amorphous In77Zn9Sn7Ga7 oxide by ML-r2SCAN+rVV10 (remark: a learned potential made the glass) -> density 6.70 g/cm³